Neural-network predictions for known or invented materials (not first-principles results)

| compound | space group | system | functional | remark | result |
|---|---|---|---|---|---|
| SrCu₂Al₂ | I4/mmm | - | ML-r2SCAN | - | shear modulus μ 33.1 GPa |
| Hg0.625Zn0.375S0.8125Te0.1875/Zn0.0625Cd0.9375S on Zn0.75Cd0.25Se(001) | - | - | ML-HSE06 with spin–orbit coupling | this method failed a lab check | VBO (Hg₀.₆₂₅Zn₀.₃₇₅S₀.₈₁₂₅Te₀.₁₈₇₅ relative to Zn₀.₀₆₂₅Cd₀.₉₃₇₅S) 0.80 eV |
| non-crystalline ZnO-CaO (molar ratio 78:22) | - | - | ML-r2SCAN+rVV10 | a learned potential made the glass | formation energy per atom (E_form) -1.87 eV atom⁻¹ |
| Ba₀.₅Pb₀.₅Zr₀.₅Ti₀.₅O₃/SrTiO₃ heterojunction (substrate: KTaO₃(001)) | - | - | an ML model of a dielectric-dependent hybrid with spin–orbit coupling | this method failed a lab check | CBO (SrTiO₃ relative to Ba₀.₅Pb₀.₅Zr₀.₅Ti₀.₅O₃) -0.54 eV |
| non-crystalline TeO₂–TiO₂–Bi₂O₃–La₂O₃ (40 mol% TeO₂, 38.8 mol% TiO₂, 15.2 mol% Bi₂O₃, 6.1 mol% La₂O₃) | - | - | ML-r2SCAN | a learned potential made the glass | static dielectric constant ε_0 24.9 |
| Pnma PdSi(011)/P-3m1 Si₂As₂Se₅(0001) stack | - | - | ML-r2SCAN+rVV10 with HSE06 band edges | this method failed a lab check | n-type Schottky barrier height 0.17 eV |
| Sr₂AlSiP | P2₁/m | Gaᵢ, in the growth that favours it most | ML-r2SCAN+rVV10 with HSE06 band edges | further charges may be stable | formation energy with the Fermi level at midgap 1.50 eV |
| Cr₅InSb₂ | I4/mcm | - | ML-r2SCAN, quasi-harmonic to first order | - | r²SCAN orientation-averaged coefficient of linear thermal expansion at room temperature 18.5 ppm/K |
| BaCaZr2O6 | R3 | interstitial O | ML-r2SCAN with HSE06 band edges | further charges may be stable | (0/1-) defect level above the top of the valence band 2.30 eV |
| Sc₄Zn₃NiO₁₀(010) surface | Fmmm | - | ML-r2SCAN+rVV10 | - | E_vac − E_VBM 5.54 eV |
| Hf2P2S6 | R-3 | - | ML-r2SCAN+rVV10 | - | ΔH_f -1.05 eV atom⁻¹ |
| Sc₄Au₂S | I4/mmm | - | ML-r2SCAN | - | free-carrier plasma frequency 2.74 eV |
| LiPdTe4 | P-1 | - | ML-r2SCAN+rVV10 | - | free-carrier plasma frequency 3.17 eV |
| SrMg₃SiN₄ | I4₁/a | Co_Mg, in the growth that favours it most | ML-r2SCAN with HSE06 band edges | further charges may be stable | formation energy with the Fermi level at midgap 1.32 eV |
| Si₅O₂N₂ | P2₁ | migration of the Si vacancy, ion charge: -1, path: the easiest | ML-HSE06 on a learned potential's paths | - | diffusion barrier 1.18 eV |
| Li₂CoSiS₄ | Pc | - | ML-r2SCAN | - | hole effective mass 6.7 m_0 |